* Ca5Ce (No. 71): ML-r2SCAN real dielectric function ε1(633 nm) -8.9
* PtRu2Ti3 (No. 65): ML-r2SCAN real dielectric function ε1(633 nm) 11.9
* MgMo4Rh3 (No. 6): ML-r2SCAN real dielectric function ε1(633 nm) 1.0
* Cu12Ga3Mg2SrY5 (No. 216): ML-r2SCAN real dielectric function ε1(633 nm) -6.2
* AlHgPd2 (No. 123): ML-r2SCAN real dielectric function ε1(633 nm) -8.1
* Mg2N2SmTh3 (No. 221): ML-r2SCAN real dielectric function ε1(633 nm) -4.2
* AlHf4N3 (No. 194): ML-r2SCAN real dielectric function ε1(633 nm) -5.2
* PdAg2Mg8 (Imm2): ML-r2SCAN real dielectric function ε1(633 nm) -14.2